Machine-learning estimates, not calculations

surrogate HSE06 gives the Lu_Hf substitutional defect and the V_Hf defect on neighbouring sites in monoclinic HfO2 (remark: shallow levels aren't counted) a ε(-3/-5) above the valence band maximum of 2.39 eV.